Calculated results with some random noise added

formula & space group & system & method & remark & result \\
\hline
monoclinic hafnium dioxide & P2$_{1}$/c, No. 14 & N–F defect pair ($\mathrm{N_{O}}$–$\mathrm{F_{i}}$) & approximate HSE & N_O–F_i(+2) can rearrange into a lower defect; the host may rearrange around N_O–F_i(+2); N_O–F_i(0) can rearrange into a lower defect; N_O–F_i can rearrange into a lower defect & (0/+2) defect level above the top of the valence band 1.49 eV \\
ordered crystalline IGZO & - & $\mathrm{P_{i}}$ diffusion, net charge +5 & approximate r²SCAN & In r2SCAN a form with the displaced host atom further from the guest, or the host further rearranged, lies up to 0.3 eV below the lowest compact form & energy barrier for migration along [0 1 0] 2.35 eV \\
monoclinic gallia & - & In–vacancy defect pair ($\mathrm{In_{Ga}}$–$\mathrm{Va_{O}}$) & approximate HSE & - & association energy (neutral pair from neutral constituents, positive means attraction) 0.37 eV \\
beta-silicon nitride & - & C–Ge defect pair ($\mathrm{C_{Si}}$–$\mathrm{Ge_{Si}}$) & approximate HSE & the host may rearrange around C_Si–Ge_Si(-4); some electrons of C_Si–Ge_Si(-4) may be the host's own; C_Si–Ge_Si(-4) may not be converged & (-4/-2) defect level above the top of the valence band 5.3 eV \\
alpha-aluminium oxide & - & Ga–Mg defect pair ($\mathrm{Ga_{Al}}$–$\mathrm{Mg_{Al}}$) & approximate HSE & - & association energy (($\mathrm{Ga_{Al}}$–$\mathrm{Mg_{Al}}$)′ from $\mathrm{Ga_{Al}}^{×}$ + $\mathrm{Mg_{Al}}$′, positive means attraction) -0.38 eV \\
HfSiO4 & I41/amd & Al migration by the interstitial mechanism, zircon-type, charge +3 & approximate HSE & - & energy barrier for migration along [0 0 1] 0.27 eV \\
wurtzite gallium(III) nitride & - & $\mathrm{P_{i}}$ diffusion, triply positive & approximate r²SCAN & - & energy barrier for migration within the (0 0 1) plane 1.13 eV \\
wurtzite AlN & P63mc & B on Al's site next to Ga on Al's site & approximate HSE & - & (0/+1) defect level above the top of the valence band 0.35 eV \\
3C-silicon carbide & F-43m, No. 216 & Al–O defect pair ($\mathrm{Al_{Si}}$–$\mathrm{O_{C}}$) & approximate HSE & Al_Si(0) may not be converged & association energy (neutral pair from neutral constituents, positive means attraction) 3.17 eV \\
zinc-blende gallium(III) arsenide & - & In–vacancy defect pair ($\mathrm{In_{Ga}}$–$\mathrm{Va_{Ga}}$) & approximate HSE & In_Ga–v_Ga can rearrange into a lower defect & (-2/-1) defect level above the top of the valence band 0.58 eV \\
monoclinic zirconium oxide & P2$_{1}$/c, No. 14 & Sc–Ti defect pair ($\mathrm{Sc_{Zr}}$–$\mathrm{Ti_{Zr}}$) & approximate HSE & the host may rearrange around Sc_Zr–Ti_Zr(+1) & association energy (($\mathrm{Sc_{Zr}}$–$\mathrm{Ti_{Zr}}$)$^{•}$ from $\mathrm{Sc_{Zr}}^{×}$ + $\mathrm{Ti_{Zr}}^{•}$, positive means attraction) 0.19 eV \\
diamond cubic silicon & Fd-3m, No. 227 & S–Te defect pair ($\mathrm{S_{Si}}$–$\mathrm{Te_{Si}}$) & approximate HSE & - & association energy (neutral pair from neutral constituents, positive means attraction) 2.01 eV \\
monoclinic HZO (HfZrO$_{4}$) & Pc, No. 7 & C–Ti defect pair ($\mathrm{C_{O}}$–$\mathrm{Ti_{Hf}}$), an ordered alloy & approximate HSE & the host may rearrange around C_O–Ti_Hf(+4) & (+2/+4) defect level above the top of the valence band 3.06 eV \\
2H-tungsten diselenide & P6$_{3}$/mmc, No. 194 & Re–vacancy defect pair ($\mathrm{Re_{W}}$–$\mathrm{Va_{W}}$) & approximate HSE & - & (-1/0) defect level above the top of the valence band 0.27 eV \\
SrTiO3 & I4/mcm & Li migration by the interstitial mechanism, tetragonal, charge +1 & approximate r²SCAN & - & 3D migration barrier 0.95 eV \\
fluorite calcium fluoride & - & Na–Y defect pair ($\mathrm{Na_{Ca}}$–$\mathrm{Y_{Ca}}$) & approximate HSE & the host may rearrange around Na_Ca–Y_Ca(-2); the host may rearrange around Y_Ca(-1) & association energy (($\mathrm{Na_{Ca}}$–$\mathrm{Y_{Ca}}$)′′ from $\mathrm{Na_{Ca}}$′ + $\mathrm{Y_{Ca}}$′, positive means attraction) -0.21 eV \\
ordered zinc-blende InGaAs$_{2}$ & - & $\mathrm{Ti_{i}}$ diffusion, doubly positive, unpaired electrons: 2 & approximate r²SCAN & - & energy barrier for migration within the (0 0 1) plane 0.56 eV \\
2H-tungsten disulphide & P6$_{3}$/mmc, No. 194 & C–vacancy defect pair ($\mathrm{C_{S}}$–$\mathrm{Va_{S}}$) & approximate HSE & - & association energy (Fermi level in the middle of the gap, positive means attraction) 0.79 eV \\
bixbyite indium sesquioxide & - & N–W defect pair ($\mathrm{N_{O}}$–$\mathrm{W_{In}}$) & approximate HSE & - & association energy (($\mathrm{N_{O}}$–$\mathrm{W_{In}}$)$^{••}$ from $\mathrm{N_{O}}$′ + $\mathrm{W_{In}}^{•••}$, positive means attraction) 2.28 eV \\
zinc-blende indium(III) phosphide & - & $\mathrm{O_{i}}$ diffusion, net charge 0 & approximate HSE & - & 3D migration barrier 2.52 eV \\
ceria (cerium(IV) oxide) & Fm-3m, No. 225 & Sc–vacancy defect pair ($\mathrm{Sc_{Ce}}$–$\mathrm{Va_{O}}$) & approximate HSE & - & association energy (Fermi level in the middle of the gap, positive means attraction) 1.04 eV \\
rock-salt magnesia & - & Li on the Mg site & approximate HSE & - & (-1/0) defect level above the top of the valence band -0.15 eV \\
hexagonal lanthanum(III) oxide & P-3m1, No. 164 & Al–Zr defect pair ($\mathrm{Al_{La}}$–$\mathrm{Zr_{La}}$) & approximate HSE & - & (-1/+1) defect level above the top of the valence band 5.07 eV \\
AlAs & F-43m & Si migration by the interstitial mechanism, zinc-blende, charge 0 & approximate r²SCAN & At the highest saddle the closed shell isn't the lowest electronic state; If the spin changes on the way, to 2 unpaired electrons, the barrier in r2SCAN could be as low as 0.52 eV & 3D migration barrier 0.32 eV \\